Estimated by a model fitted to DFT

Formula; Theory; Remark; Result
Ca(111) on top of TaN(101̄0) (tungsten carbide type); ML-predicted r²SCAN+rVV10; this method has passed no lab check, and failed one on pairs that react; work of separation (WoS) 2.25 J/m²
film of Im3̄m Ta(110) on Fm3̄m PtSn₂(110); ML-predicted r²SCAN+rVV10; -; work of interfacial separation 3.42 J/m²
Pm-3m ScPt(110) on Imma Ca3GeO(121); ML-predicted r²SCAN+rVV10; this method failed a lab check: work of separation; work of interfacial separation 1.22 J/m²
film of Imm2 Cu₂GeTe₃(101) on Pbam Y₄C₅(010); ML-predicted r²SCAN+rVV10; -; work of interfacial separation 2.22 J/m²
film of Pm3̄m ThRh₃(100) on I4/mmm Na₂HgO₂(001); ML-predicted r²SCAN+rVV10; this method failed a lab check: work of separation; work of interfacial separation 0.99 J/m²
P63/mmc Ti2GaN(0001) on P63/mcm Hf5Si3(10-10); ML-predicted r²SCAN+rVV10; -; work of interfacial separation 4.6 J/m²
film of Cmcm CaAg(010) on R3m NiS(101̄1); ML-predicted r²SCAN+rVV10; -; work of interfacial separation 2.45 J/m²
P-3m1 Sm2O2Se(01-11) on Fm-3m LiF(100); ML-predicted r²SCAN+rVV10; -; work of interfacial separation 0.49 J/m²